Rough figures, taken from calculations and perturbed at random.

Question: For the Ti–Li complex (Ti$_{Hf}$–Li$_{i}$) in monoclinic hafnia, what is the complex binding energy for (Ti$_{Hf}$–Li$_{i}$)[0] formed from Ti$_{Hf}$[-1] + Li$_{i}$[+1] (energy released on pairing) in approximate PBE0? Answer: 0.54 eV.
For a system consisting of a film of Y$_5$Si$_3$ on Si (111), with Te segregation (remark: this method failed its lab check), the approximate r²SCAN with HSE06 band edges hole injection barrier is about 0.41 eV.
Q: What is the approximate PBE0 complex binding energy for (Sc$_{Zr}$–Sc$_{Zr}$)[0] formed from Sc$_{Zr}$[0] + Sc$_{Zr}$[0] (energy released on pairing) for the Sc–Sc complex (Sc$_{Zr}$–Sc$_{Zr}$) in monoclinic zirconium dioxide (P2$_1$/c)? A: 1.4 eV.
The predicted trap level E$_t$ − E$_v$ (-1/+1) for Ga incorporated on the Mg sublattice (Ga$_{Mg}$) in periclase (magnesium oxide), using approximate HSE06, is about 5.96 eV.
When As in place of Ge or Si at the interface of Si0.75Ge0.25 on Si(110) (1.19×10¹⁴ per cm²) (remark: the alloy is an ordered stand-in) is treated with approximate r²SCAN, the energy change on moving the impurity from bulk silicon to the interface is -0.07 eV.
Within the approximate HSE06 approximation, the energy change on moving the impurity from bulk silicon to the interface for Na as an interstitial at the interface of Si0.5Ge0.5 on Si(111) (1.95×10¹⁴ per cm²) (remark: the alloy is an ordered stand-in) takes the value about -0.26 eV.
Note on a 2-fold supercell of the Σ5(310) boundary in Mo with C segregated interstitially at positions 1 and 2: grain boundary segregation energy per defect with approximate r²SCAN (VASP, on a learned potential's structure, cutoff ev: 450, mesh ang: 32, semicore: True) is -2.0 eV.
When vacancy-assisted diffusion of substitutional Ti on Mo sites in bcc molybdenum is treated with approximate r²SCAN, the binding energy between a solute atom and a vacancy (positive if favourable) is about -0.1 eV.
With the approximate HSE06 functional, the complex binding energy for E$_F$ at the CBM (energy released on pairing) for the Ba–W complex (Ba$_{Hf}$–W$_{Hf}$) in monoclinic hafnia (P2$_1$/c) (remark: some electrons of Ba_Hf–W_Hf(-3) may be the host's own; some electrons of W_Hf(-3) may be the host's own) works out to -0.98 eV.
With exchange and correlation described by approximate HSE06, the complex binding energy for neutral defects (energy released on pairing) for the Cl–vacancy complex (Cl$_{S}$–V$_{Mo}$) in 2H-molybdenum disulphide is 2.3 eV.
The change in the band offsets of Al$_{0.25}$Ga$_{0.75}$N relative to GaN that approximate r²SCAN assigns to P substituting for N at the Al$_{0.25}$Ga$_{0.75}$N/GaN(0001) heterointerface (2.85×10¹⁴ atoms/cm²) is -0.19 eV.
In the approximate r²SCAN description of substitutional Be on the Ga or In site at the In$_{0.5}$Ga$_{0.5}$As/InP(001) heterointerface (1.43×10¹⁴ atoms/cm²), the site-energy difference ΔE (In$_{0.5}$Ga$_{0.5}$As interior − InP interior) is about -0.32 eV.
Method: approximate r²SCAN; property: intergranular segregation free energy; structure: Ta alloyed with Os (T = 700 K); value: about 0.0 eV.
Here the relative energy of the most stable configuration found at 4.33 Å separation (q = 0, closest pair set to zero) for N on O's site next to Zr on Al's site in alpha-Al2O3 (R-3c) is given by approximate r²SCAN as 0.4 eV.
The entry for a film of RhSn$_2$ on InGaP$_2$ (001) (remark: this method failed its lab check) records the approximate r²SCAN with HSE06 band edges hole injection barrier as about 0.9 eV.
The approximate r²SCAN ΔE$_m$ ([0 0 1] direction) for diffusion of interstitial Mo in corundum aluminum oxide (q = +3, unpaired electrons: 3) (remark: 1 of the search's elastic bands or relaxations gave no result, which could hide a lower path) is about 4.2 eV.
